Please note that all values here are machine-learned estimates of the indicated method's results, not actual calculations or measurements. Some random noise has been added.

The ML-predicted r²SCAN functional places the segregation energy (negative when the best interface site is more stable than a site inside the semiconductor) for the Mo3Ge/Ge(111) interface with the Nb interstitial (remark: an idealized interface) at -3.0 eV.
With exchange and correlation described by ML-predicted r²SCAN, the segregation energy (energy change on moving the dopant from inside the semiconductor to its most stable interface site) for substitutional N on the Si site at the plane of contact between amorphous ZrO1.71N0.19 and SiGe3(001) (remark: an idealized interface; a learned potential made the glass) is -2.14 eV.
Note that the ML-predicted r²SCAN interfacial segregation energy (energy at the preferred interface site, taking the semiconductor interior as zero) for a single F interstitial at the Si(001) face beneath a layer of Ni (fcc) (remark: an idealized interface) is -1.83 eV.
The value we adopt for the ML-predicted r²SCAN interface segregation energy (referenced to the dopant inside the semiconductor, negative if the best interface site attracts it) of Ge occupying one Si site at the interface between GdSi2 and Si(110) (remark: an idealized interface) is about -0.20 eV.
